| Compound | Space group | Theory | Magnitude of the valence-band spin splitting [meV] |
|---|---|---|---|
| Sr2ThSi8O20 | Ama2 | ML-r²SCAN + spin-orbit coupling | 0.08 |
| KBiCrMoO8 | I-4, #82 | ML-r²SCAN + spin-orbit coupling | 18.72 |
| Gd2Mo3O12 | P213, #198 | ML-r²SCAN + spin-orbit coupling | 0.76 |
| Sn3O2I2 | Pnma, #62 | ML-r²SCAN + spin-orbit coupling | 0.00 |
| V2AsTe3I | P3m1, #156 | ML-r²SCAN + spin-orbit coupling | 45.20 |
| Sr3MgSn2 | Ibam, #72 | ML-r²SCAN + spin-orbit coupling | 0.00 |
| Rb2KAgCl4 | Cmcm, #63 | ML-r²SCAN + spin-orbit coupling | 0.00 |
| La2AsN | Pnma, #62 | ML-r²SCAN + spin-orbit coupling | 0.00 |
| ZnSiP2 | I-42d, #122 | ML-r²SCAN + spin-orbit coupling | 0.00 |
| MgGaON | Pca21, #29 | ML-r²SCAN + spin-orbit coupling | 0.02 |
| Tl2Ba4O6(CO3) | Cm, #8 | ML-r²SCAN + spin-orbit coupling | 4.12 |
| Ba2LuScH2O4 | I4/mmm, #139 | ML-r²SCAN + spin-orbit coupling | 0.00 |
| CaPbSiO5 | P-3m1, #164 | ML-r²SCAN + spin-orbit coupling | 0.00 |
| LaIn5Se11 | P21/m, #11 | ML-r²SCAN + spin-orbit coupling | 0.00 |
| RbLiScCl5 | C2/c, #15 | ML-r²SCAN + spin-orbit coupling | 0.00 |
| Be13TlCu3Te15 | P3m1, #156 | ML-r²SCAN + spin-orbit coupling | 0.12 |
| RbCu7Si2Se8 | C2/c, #15 | ML-r²SCAN + spin-orbit coupling | 0.00 |
| Cs6Rb4O5 | P42mc | ML-r²SCAN + spin-orbit coupling | 0.02 |
| Ba2O(SeO4) | P21/c, #14 | ML-r²SCAN + spin-orbit coupling | 0.00 |
| NaIn(SeO4)2 | C2/m, #12 | ML-r²SCAN + spin-orbit coupling | 0.00 |
| AuSnAs | C2, #5 | ML-r²SCAN + spin-orbit coupling | 82.34 |
| CSe | R3m, #160 | ML-r²SCAN + spin-orbit coupling | 4.99 |
| N28H36S2 | P-1 | ML-r²SCAN + spin-orbit coupling | 0.00 |
| YCu5O4 | P2/c, #13 | ML-r²SCAN + spin-orbit coupling | 0.00 |
| Bi2Se2BrF | P3m1 | ML-r²SCAN + spin-orbit coupling | 78.66 |
| Bi4Sb4Cl21F3 | P-6, #174 | ML-r²SCAN + spin-orbit coupling | 0.45 |
| Te13H12S2 | P21212, #18 | ML-r²SCAN + spin-orbit coupling | 24.18 |
| CsYZn2Cl8 | R-3 | ML-r²SCAN + spin-orbit coupling | 0.00 |
| BaTl2Te4 | Cccm, #66 | ML-r²SCAN + spin-orbit coupling | 0.00 |
| SrRuO2Cl | Cmcm, #63 | ML-r²SCAN + spin-orbit coupling | 0.00 |
| FrAgThTe3 | C2/c, #15 | ML-r²SCAN + spin-orbit coupling | 0.00 |
| RbK2SCl | Cmcm, #63 | ML-r²SCAN + spin-orbit coupling | 0.00 |